- monoclinic Ba₂ZnO₃(001)/orthorhombic CoAsS(010) stack: ML-r²SCAN+rVV10 interfacial dipole shift -1.90 eV
- cubic Gd₂O₃(110)/orthorhombic Ag₅SbS₄(010) stack, fit 2: ML-r²SCAN+rVV10 interfacial dipole shift -1.89 eV
- cubic CaF₂(111)/trigonal Mg₃Sb₂(101̄1) stack: ML-r²SCAN+rVV10 interfacial dipole shift -0.91 eV
- monoclinic NdSe₂(100)/cubic CsH(110) stack, fit 2: ML-r²SCAN+rVV10 interfacial dipole shift 2.73 eV
- cubic ThSe(100)/cubic SnTe(111) stack: ML-r²SCAN+rVV10 interfacial dipole shift -1.08 eV
- orthorhombic Ca₂SnO₄(010)/orthorhombic Ca₃Ti₂O₇(100) stack: ML-r²SCAN+rVV10 interfacial dipole shift 1.28 eV
- P4/mbm V3B2(100) on R-3m Al4C3(0001): ML-r²SCAN+rVV10 interfacial dipole shift 0.61 eV
- I4/mmm In(101) on Fm-3m NaBr(100): ML-r²SCAN+rVV10 interfacial dipole shift 0.35 eV
- tetragonal ZnP₂(001)/rhombohedral Bi₂Se₃(0001) stack: ML-r²SCAN+rVV10 interfacial dipole shift -0.06 eV
- cubic Ca(100)/tetragonal ThOTe(001) stack: ML-r²SCAN+rVV10 interfacial dipole shift -1.67 eV
- orthorhombic Ca₂Si(001)/orthorhombic FeP₂(001) stack: ML-r²SCAN+rVV10 interfacial dipole shift -2.35 eV
- P4/nmm BaHfN2(001) on I4mm Pb2ZrTiO6(100) [perovskite (110)]: ML-r²SCAN+rVV10 interfacial dipole shift -2.70 eV
- rhombohedral KPrO₂(0001)/cubic SrO(100) stack: ML-r²SCAN+rVV10 interfacial dipole shift -0.46 eV
- cubic SrO(100)/trigonal CaMg₂Bi₂(0001) stack: ML-r²SCAN+rVV10 interfacial dipole shift -2.30 eV
- Fm-3m Au(110) on R-3 CaSnO3(10-14): ML-r²SCAN+rVV10 interfacial dipole shift 0.21 eV
- cubic PbSe(110)/cubic BaSnO₃(100) stack: ML-r²SCAN+rVV10 interfacial dipole shift 0.27 eV
- Immm RbO(011) on F-43m InP(100): ML-r²SCAN+rVV10 interfacial dipole shift -2.61 eV
- monoclinic SrSiO₃(101̄)/trigonal BaMg₂Bi₂(101̄1) stack: ML-r²SCAN+rVV10 interfacial dipole shift -0.45 eV
- orthorhombic Cu₃PSe₄(010)/cubic GeTe(100) stack: ML-r²SCAN+rVV10 interfacial dipole shift 0.25 eV
- tetragonal HfO₂(100)/tetragonal SrS₂(112) stack: ML-r²SCAN+rVV10 interfacial dipole shift -0.41 eV
- orthorhombic Cu₃AsS₄(010)/trigonal Te(101̄0) stack: ML-r²SCAN+rVV10 interfacial dipole shift 0.38 eV
- cubic ZnAl₂O₄(111)/TiO₂(101) [P4₂/mnm] stack: ML-r²SCAN+rVV10 interfacial dipole shift -1.36 eV
- P-3m1 Ge2As2Te5(0001) on Fd-3m ZnGa2O4(111): ML-r²SCAN+rVV10 interfacial dipole shift -0.19 eV
- orthorhombic BaH₂(001)/cubic CdS(110) stack: ML-r²SCAN+rVV10 interfacial dipole shift -2.45 eV
- Ima2 Ba2In2O5(100) on P-3m1 SnS2(0001): ML-r²SCAN+rVV10 interfacial dipole shift -0.11 eV
- hexagonal MoS₂(0001)/tetragonal GdVO₄(100) stack: ML-r²SCAN+rVV10 interfacial dipole shift -0.05 eV
- rhombohedral NaInS₂(101̄4)/orthorhombic CaNb₂O₄(010) stack: ML-r²SCAN+rVV10 interfacial dipole shift 1.04 eV
- cubic NaI(100)/cubic GaAs(100) stack: ML-r²SCAN+rVV10 interfacial dipole shift -0.69 eV
- monoclinic CuAl(101̄)/tetragonal HfO₂(100) stack, fit 2: ML-r²SCAN+rVV10 interfacial dipole shift 1.84 eV
- cubic V₃Sn(100)/orthorhombic FeP₂(101) stack: ML-r²SCAN+rVV10 interfacial dipole shift -1.28 eV
- cubic Co₂MnGe(110)/hexagonal In₂Se₃(101̄0) stack: ML-r²SCAN+rVV10 interfacial dipole shift -0.16 eV
- trigonal Ge₃N₄(101̄0)/cubic GaP(110) stack: ML-r²SCAN+rVV10 interfacial dipole shift 0.01 eV